These calculated values have been blurred a little, so none is exact.

Method: approximate DFT (r2SCAN); property: upper bound on the 3D migration barrier; structure: diffusion of interstitial sodium in ordered ferroelectric HZO (charge state +1); value: 2.73 eV.
Question: For diffusion of interstitial hydrogen in α-quartz silicon dioxide (charge state -1), what is the upper bound on the 3D migration barrier in approximate DFT (r2SCAN)? Answer: 0.0 eV.
The approximate DFT (r2SCAN) upper bound on the 3D migration barrier for Sc migration by the vacancy mechanism in TiO2 (I41/amd, anatase, on Ti's site, paired with a vacancy of Ti, charge -5) (remark: The guest and the vacancy have formal charges of one sign, so they may repel, and be kept together only by the definition) is 2.60 eV.
If approximate DFT (r2SCAN) is used for C migration by the interstitial mechanism in HfO2 (P21/c, monoclinic, charge +4), the resulting diffusion barrier in the (1 0 0) plane (upper limit) is about 1.45 eV.
Modelling B migration by the interstitial mechanism in NiSi (Pnma, orthorhombic) with approximate DFT (r2SCAN), one finds that the upper bound on the 3D migration barrier is 1.5 eV.
Within the approximate DFT (r2SCAN) approximation, the upper bound on the 3D migration barrier for Ca migration by the interstitial mechanism in GeO2 (P42/mnm, rutile, charge +2) takes the value 1.15 eV.
Evaluating the upper bound on the 3D migration barrier for the tin–vacancy pair moving on the aluminum sublattice in θ-aluminum oxide (charge state -2) (remark: The r2SCAN search in the smaller supercell gave a path whose top lies 0.3 eV above this path's highest saddle in that same cell) with approximate DFT (r2SCAN) gives about 3.97 eV.
With exchange and correlation described by approximate DFT (r2SCAN), the diffusion barrier in the (0 1 0) plane (upper limit) for Sr migration by the vacancy mechanism in HfO2 (Pca21, polar orthorhombic, on Hf's site, paired with a vacancy of Hf, charge -6) is about 3.3 eV.
The approximate DFT (r2SCAN) value of the upper bound on the 3D migration barrier for diffusion of interstitial indium in rhombohedral lithium tantalate (charge state +3) is 4.30 eV.
Turning to diffusion of interstitial silver in rutile stannic oxide (charge state +2, unpaired electrons: 1), the approximate DFT (r2SCAN) upper bound on the 3D migration barrier amounts to about 1.5 eV.
Evaluating the diffusion barrier in the (1 1 0) plane (upper limit) for the indium–vacancy pair moving on the germanium sublattice in rutile germania (charge state -5) (remark: The guest and the vacancy have formal charges of one sign, so they may repel, and be kept together only by the definition) with approximate DFT (r2SCAN) gives 3.27 eV.
Turning to the tantalum–vacancy pair moving on the hafnium sublattice in monoclinic hafnia (charge state -3), the approximate DFT (r2SCAN) diffusion barrier in the (1 0 0) plane (upper limit) amounts to about 4.1 eV.
The approximate DFT (r2SCAN) functional places the diffusion barrier in the (0 0 1) plane (upper limit) for diffusion of interstitial bromine in ordered crystalline IGZO (charge state +1) at 1.8 eV.
The approximate DFT (r2SCAN) value of the diffusion barrier in the (0 0 1) plane (upper limit) for Sn migration by the vacancy mechanism in Ga2O3 (C2/m, β-phase, on Ga's site, paired with a vacancy of Ga, charge -2) (remark: r2SCAN's barrier changed by -0.33 eV from the smaller supercell to the larger, so it may not be converged in the cell's size) is about 3.74 eV.
For the upper bound on the 3D migration barrier for As migration by the interstitial mechanism in CaF2 (Fm-3m, fluorite-type, charge -1), the approximate DFT (r2SCAN) value is about 0.34 eV.
Next is diffusion of interstitial helium in orthorhombic nickel monosilicide, where approximate DFT (r2SCAN) puts the diffusion barrier in the (1 0 0) plane (upper limit) at 1.28 eV.
Based on approximate DFT (r2SCAN), the upper bound on the 3D migration barrier for Zn migration by the interstitial mechanism in SiC (P63mc, 4H, charge 0) is estimated at 1.4 eV.
If approximate DFT (r2SCAN) is used for diffusion of interstitial palladium in wurtzite gallium(III) nitride (charge state 0), the resulting upper bound on the 3D migration barrier is about 1.61 eV.
